| Formula | Symmetry | Theory | Result |
|---|---|---|---|
| hexagonal LiRb₃Mo₂O₈ | #186 | ML-r²SCAN | refractive index 1.64 |
| monoclinic FeSn₂(ScO₃)₂ | #12 | ML-r2SCAN+U+rVV10 | vibrational free energy (1000 K) -258 meV/atom |